Crystal  Space group  Method  Remark  Minimum lattice thermal conductivity [W/(m K)]
Pb₂Gd₂O₇ pyrochlore  -  ML-DFT (r2SCAN)  -  1.05
Na₂NpTeO₇  #40  ML-DFT (r2SCAN)  -  1.03
Ba₆Sb₃As₃SeO₂₄  #8  ML-DFT (r2SCAN)  -  0.84
HfFeRuP  #216  ML-DFT (r2SCAN)  probably metallic, and in good metals electrons carry most of the heat  1.03
RhSc4Al5  P4/mmm  ML-DFT (r2SCAN)  probably metallic, and in good metals electrons carry most of the heat  1.10
Si₂GaN  #194  ML-DFT (r2SCAN)  probably metallic, and in good metals electrons carry most of the heat  1.48
lead(IV) sulfide  #2  ML-r²SCAN+rVV10  -  0.349
Cd₄Ag₂O₁₁F  #123  ML-r²SCAN+U  probably metallic, and in good metals electrons carry most of the heat  0.94
LaCuSn₂  #129  ML-DFT (r2SCAN)  probably metallic, and in good metals electrons carry most of the heat  0.542
Ta₄AlCo₃Si₆  #15  ML-DFT (r2SCAN)  probably metallic, and in good metals electrons carry most of the heat  1.34
Hf₆NiO₂  #189  ML-DFT (r2SCAN)  probably metallic, and in good metals electrons carry most of the heat  0.87
LaIn₄  #83  ML-DFT (r2SCAN)  probably metallic, and in good metals electrons carry most of the heat  0.420
Ni₄CuZn₂  #71  ML-DFT (r2SCAN)  probably metallic, and in good metals electrons carry most of the heat  1.21
Ca₂Sc₂O₅  #160  ML-DFT (r2SCAN)  -  1.53
ordered Cd₁.₂Hg₁.₈GeTe₁.₆Se₂.₄  #2  ML-r²SCAN+rVV10  -  0.310
SbNi₄  #139  ML-DFT (r2SCAN)  probably metallic, and in good metals electrons carry most of the heat  1.03